{"formula": "La8RhIr3Au3", "sg": "R-3m", "xc": "ML-r2SCAN", "sunlight absorbed by an opaque piece [%]": 46.4}
{"formula": "Cu(001)/Ti5Si3(10−10) stack", "xc": "ML-r²SCAN+rVV10", "remark": "this method failed a lab check", "contact angle [degrees]": 43}
{"formula": "amorphous Sn73Si11Al9W7 oxide", "xc": "ML-r²SCAN+rVV10", "remark": "a learned potential made the glass", "mean coordination of the cations": 5.51}
{"formula": "Ga5RuSi3O15", "sg": "P-1", "xc": "ML-HSE06", "predicted band gap with spin-orbit coupling [eV]": 2.63}
{"formula": "Sc3Bi2Sb", "sg": "Immm", "xc": "ML-r²SCAN+rVV10", "resistivity times mean free path along worst axis [×10⁻¹⁶ Ω m²]": 53}
{"formula": "Ca3MgAl9Zn4Pd8", "sg": "Amm2", "xc": "ML-r2SCAN", "resistivity times mean free path along worst axis [×10⁻¹⁶ Ω m²]": 26.1}
{"formula": "Na2CrF7", "sg": "C2/c", "xc": "ML-r²SCAN+U", "mean field temperature [K]": 6.3}
{"formula": "GdKMgF6", "sg": "P42nm", "xc": "ML-HSE06", "birefringence": 0.021}
{"formula": "La7Y2Al16AgSnAu", "sg": "F-43m", "xc": "ML-r2SCAN", "resistivity times mean free path [×10⁻¹⁶ Ω m²]": 34.8}
{"formula": "HfMoO5", "sg": "P21/c", "xc": "ML-r2SCAN", "hole Frohlich coupling": 5.1}
{"formula": "ScPt2Si", "sg": "Pnma", "xc": "ML-r2SCAN", "interband ε2 (0.5 eV)": 30.6}
{"formula": "CaPtF6", "sg": "P-31c", "xc": "ML-r²SCAN shifted to the HSE06 gap", "predicted onset above band gap [eV]": 0.117}